Machine-learned estimates follow: all values approximate what the named method would give, and none is a calculation or measurement. Some random noise has been added.

Based on estimated r2SCAN, the segregation energy (minimum dopant energy over interface sites minus its energy within the semiconductor) for the Ni3Ge/Si(110) interface with the Zn interstitial (remark: an idealized interface) is estimated at -2.0 eV.
The short answer is that the estimated HSE06 defect-pair binding energy for one W atom in place of a host Sr atom immediately neighbouring a single O vacancy in tetragonal SrTiO3 (remark: all defects neutral) is about 0.7 eV.
The estimated HSE06 number for the defect-defect binding energy of N substituting for Si immediately neighbouring Cr on the Si sublattice in SiGe, ordered as zinc blende (the real alloy is random) (remark: all defects neutral) is 1.3 eV.
When a film of Zn(0001) on Ti-ended 211 MAX-type Ti2AlC(0001) with a sheet density of 8.9e14 Cr atoms per cm² at the interface (remark: not checked against measurements) is treated with estimated r2SCAN, the interfacial work of separation (both surfaces relaxed, impurity retained by the one that binds it more strongly) is about 3.4 J/m².
Estimated binding energy (neutral pair relative to its separate neutral parts, positive if bound) for the 1NN complex of interstitial Au with the Hf_i defect in Cu2O (Pn-3m) (estimated HSE06): 1.8 eV.
